None of the values below was calculated or measured; each is a machine-learned estimate of what the named method would yield. Some random noise has been added.

What does ML-predicted HSE06 give for the interstitial detachment energy (cost of moving the added interstitial far from the cluster, all species neutral) of a monovacancy with three Se substituted in its first shell in Ge (Fd-3m) with an interstitial Zr atom attached? 2.50 eV.
The neutral complex binding energy for an interstitial Co atom and the Fe_Ge substitutional defect in adjacent positions in the Ge lattice, according to ML-predicted HSE06, is 1.7 eV.
With exchange and correlation described by ML-predicted HSE06, the neutral-state binding energy for Au occupying one Ge site and the Al_Si substitutional defect on neighbouring sites in SiGe (F-43m) is 0.6 eV.
Property: defect binding energy (pair and separate parts all uncharged, positive means bound); system: a pair of adjacent defects in SiGe, ordered as zinc blende (the real alloy is random) comprising Ru at an interstitial site and a single Pt atom replacing Ge; ML-predicted HSE06 value: 1.3 eV.
Going by ML-predicted HSE06, the pair stabilization energy (energy saved by combining two neutral defects into a neutral complex) for a substitutional Sr atom immediately neighbouring one Cr atom in place of a host Ge atom in Ge should be 1.8 eV.
If ML-predicted HSE06 is used for Ge with Hf substituting for Ge sitting right next to Te substituting for Ge, the resulting binding energy (energy released when two neutral defects form a neutral pair) is 1.3 eV.
When a complex of a substitutional Mg atom and a single S atom replacing Si at nearest-neighbour separation in Si (Fd-3m) (remark: all defects neutral) is treated with ML-predicted HSE06, the pair binding energy is 2.69 eV.
ML-predicted HSE06 | an extra Al atom between lattice sites and one W atom in place of a host Si atom side by side in SiGe, ordered as zinc blende (the real alloy is random) | pairing energy (isolated neutral defects minus neutral pair, positive if bound) | about 3.9 eV
[ML-predicted HSE06] The association energy (energy released on pairing, with all species neutral) for a complex of N at an interstitial site and Na at a site normally held by Ge at nearest-neighbour separation in SiGe, ordered as zinc blende (the real alloy is random) is 2.59 eV.
